Surrogate-model predictions

[estimated r2SCAN] ZrN [Fm-3m], Na_N–V_N complex, rock-salt: migration enthalpy = 3.47 eV
[ML-estimated HSE06] zinc-blende ZnS [F-43m], nearest-neighbour pair of the Mg-on-Zn substitution and substitutional Cl on the S site: E_B (neutral) = 0.2 eV
[estimated r2SCAN] TiO2 [P42/mnm], interstitial silicon diffusion, rutile, charge +2: migration barrier = 1.12 eV
[ML-HSE06] β-Si3N4, single Si interstitial immediately neighbouring Ga on the Si sublattice (remark: shallow levels aren't counted): location of ε(+1/0) above the valence band edge = 3.57 eV